{"formula": "In3Au3Ba", "sg": "Pmmn, orthorhombic", "xc": "ML-r²SCAN+rVV10", "plasma frequency [eV]": 4.4}
{"formula": "Ge2AuN", "sg": "Cmcm, orthorhombic", "xc": "ML-r2SCAN meta-GGA", "plasma frequency [eV]": 3.8}
{"formula": "GaFe2MoC", "sg": "P4/mmm, tetragonal", "xc": "ML-r2SCAN meta-GGA", "plasma frequency [eV]": 3.1}
{"formula": "LuW2TeO6", "sg": "R-3, rhombohedral", "xc": "ML-r2SCAN meta-GGA", "plasma frequency [eV]": 2.2}